Calculated results with some random noise added

1. wurtzite GaN (P63mc), Cd on Ga's site next to Zn on Ga's site: approximate HSE06 association energy for neutral pair from neutral constituents (energy released on pairing) 0.41 eV
2. 4H-silicon carbide, Cl-B pair (Cl_C–B_C): approximate HSE06 association energy for B_C⁻¹ + Cl_C⁺² → (B_C–Cl_C)⁺¹ (energy released on pairing) 0.91 eV
3. ordered Hf₀.₅Zr₀.₅O₂ (Pc), vacancy-W pair (V_O–W_Hf), an ordered alloy: approximate HSE06 association energy for W_Hf⁰ + V_O⁺² → (W_Hf–V_O)⁺² (energy released on pairing) 0.26 eV
4. monoclinic zirconia, Ge-Cl pair (Ge_Zr–Cl_O): approximate HSE06 association energy for E_F at midgap (energy released on pairing) 1.36 eV
5. diamond cubic silicon, Na-Pt pair (Naᵢ–Pt_Si): approximate HSE06 association energy for Pt_Si⁻¹ + Naᵢ⁺¹ + e⁻ → (Pt_Si–Naᵢ)⁻¹ (energy released on pairing) 1.22 eV